Estimates for ideal, clean interfaces

{"formula": "Pnma NiGe(001) on I-42m Cu2HgGeS4(001)", "xc": "ML-r²SCAN+rVV10", "remark": "this method failed a lab check: work of separation", "work of separation per unit area [J m⁻²]": 1}
{"formula": "R-3m Bi2Te2Se(0001) on Fm-3m Ar(111)", "xc": "ML-r²SCAN+rVV10", "work of separation per unit area [J m⁻²]": 0.2}
{"formula": "Pm-3m HoTl(111) on P-31c Ti3O(0001)", "xc": "ML-r²SCAN+rVV10", "work of separation per unit area [J m⁻²]": 3.1}
{"formula": "hexagonal tantalum disilicide (0001) on a hexagonal Sc5Si3(0001) substrate", "xc": "ML-r²SCAN+rVV10", "work of separation per unit area [J m⁻²]": 3.2}
{"formula": "cubic Co2FeAl(111) on a cubic beryllium sulfide (110) substrate", "xc": "ML-r²SCAN+rVV10", "remark": "this method failed a lab check: work of separation", "work of separation per unit area [J m⁻²]": 1.3}
{"formula": "cubic TbMg(100) on an orthorhombic platinum digermanide (110) substrate", "xc": "ML-r²SCAN+rVV10", "work of separation per unit area [J m⁻²]": 2.9}
{"formula": "P6/mmm YSi2(10-11) on Pnnm CuSe2(010)", "xc": "ML-r²SCAN+rVV10", "work of separation per unit area [J m⁻²]": 1.2}
{"formula": "orthorhombic ditungsten carbide (111) on a cubic PtAl(100) substrate", "xc": "ML-r²SCAN+rVV10", "work of separation per unit area [J m⁻²]": 3.4}
{"formula": "Cmcm SrSn(010) on P-3m1 MgBr2(0001)", "xc": "ML-r²SCAN+rVV10", "remark": "this method failed a lab check: work of separation", "work of separation per unit area [J m⁻²]": 0.4}
{"formula": "hexagonal titanium monoselenide (10-10) on a tetragonal titanium diantimonide (101) substrate", "xc": "ML-r²SCAN+rVV10", "work of separation per unit area [J m⁻²]": 1.1}
{"formula": "cubic calcium(100) on a monoclinic titanium monoxide (20-1) substrate", "xc": "ML-r²SCAN+rVV10", "work of separation per unit area [J m⁻²]": 1.6}
{"formula": "R-3m PtTe(0001) on P21/m TaSe3(10-2)", "xc": "ML-r²SCAN+rVV10", "work of separation per unit area [J m⁻²]": 0.3}
{"formula": "cubic calcium(110) on a cubic lithium telluride (111) substrate", "xc": "ML-r²SCAN+rVV10", "remark": "this method failed a lab check: work of separation", "work of separation per unit area [J m⁻²]": 0.6}
{"formula": "cubic FeNi3(100) on a tetragonal pentamolybdenum trisilicide (110) substrate", "xc": "ML-r²SCAN+rVV10", "work of separation per unit area [J m⁻²]": 4.8}
{"formula": "tetragonal Ti5Te4(100) on a tetragonal InGaAs2(100) [zincblende (110)] substrate", "xc": "ML-r²SCAN+rVV10", "remark": "this method failed a lab check: work of separation", "work of separation per unit area [J m⁻²]": 0.4}
{"formula": "I41/amd Sn(110) on Cmcm LaRh(010)", "xc": "ML-r²SCAN+rVV10", "work of separation per unit area [J m⁻²]": 2.1}
{"formula": "cubic MgAg(100) on a hexagonal aluminum nitride (11-20) substrate", "xc": "ML-r²SCAN+rVV10", "remark": "this method failed a lab check: work of separation", "work of separation per unit area [J m⁻²]": 1.7}
{"formula": "rhombohedral boron subarsenide (10-11) on a cubic TiPtSn(110) substrate", "xc": "ML-r²SCAN+rVV10", "work of separation per unit area [J m⁻²]": 2.6}
{"formula": "orthorhombic silver sulfate (011) on a cubic potassium magnesium fluoride (100) substrate", "xc": "ML-r²SCAN+rVV10", "work of separation per unit area [J m⁻²]": 0.7}
{"formula": "CuAu(101)/Zr-ended orthorhombic perovskite-structured calcium zirconate (010) interface", "xc": "ML-r²SCAN+rVV10", "remark": "this method failed a lab check: a work of adhesion's change between two substrates", "interface separation energy [J m⁻²]": 1.2}
{"formula": "orthorhombic GeAsSe(001) on a cubic cadmium oxide (100) substrate", "xc": "ML-r²SCAN+rVV10", "work of separation per unit area [J m⁻²]": 0.4}
{"formula": "cubic zirconia(111) on a cubic lanthanum phosphide (100) substrate", "xc": "ML-r²SCAN+rVV10", "work of separation per unit area [J m⁻²]": 0.8}
{"formula": "tetragonal Zr9S2(001) on a tetragonal tungsten disilicide (001) substrate", "xc": "ML-r²SCAN+rVV10", "work of separation per unit area [J m⁻²]": 4.2}
{"formula": "cubic NdPt2(100) on an orthorhombic silver copper sulfide (010) substrate", "xc": "ML-r²SCAN+rVV10", "remark": "this method failed a lab check: work of separation", "work of separation per unit area [J m⁻²]": 2.3}